orthorhombic BaTeS3 (010) surface [Pnma, #62], from the bulk band edges / ML-HSE06 hybrid DFT / electron affinity χ 3.2 eV
orthorhombic Bi2Fe2Sc2O9 (010) surface [Pbam, #55], from the bulk band edges / ML-r2SCAN+U / electron affinity χ 3.3 eV
orthorhombic La2Ca2O5 (001) surface [Pnma, #62], from the bulk band edges / ML-HSE06 hybrid DFT / electron affinity χ 0.2 eV
orthorhombic Cd2NiO3 (100) surface [Immm, #71], from the bulk band edges / ML-HSE06 hybrid DFT / electron affinity χ 3.9 eV
trigonal caesium chromate (0001) surface [P-3m1, #164], from the bulk band edges / ML-r2SCAN+U / electron affinity χ 1.8 eV
triclinic Ca2CoN3 (110) surface [P-1, #2], from the bulk band edges / ML-r2SCAN meta-GGA / electron affinity χ 2.3 eV
orthorhombic Ca3SbP3O (001) surface [Pnma, #62], from the bulk band edges / ML-r2SCAN+rVV10 / electron affinity χ 2.5 eV
monoclinic Mn2LaSbO6 (010) surface [P21/c, #14], from the bulk band edges / ML-HSE06 hybrid DFT / electron affinity χ 2.3 eV